Estimated by a model fitted to DFT

1. zinc-blende GaAs (F-43m), first-neighbour pair formed by the V_Ga defect and Se on the As sublattice: ML-predicted HSE06 (remark: shallow levels aren't counted) transition level below conduction band (0/-1) 1.12 eV
2. C (Fd-3m), Ga on C's site next to N on C's site: surrogate HSE06 (remark: shallow levels aren't counted) CBM-referenced depth of ε(-1/-2) 0.07 eV
3. monoclinic HfO2, Y_Hf-V_Hf pair: surrogate HSE06 (remark: shallow levels aren't counted) 0/-1 transition level relative to the CBM (downward) 4.58 eV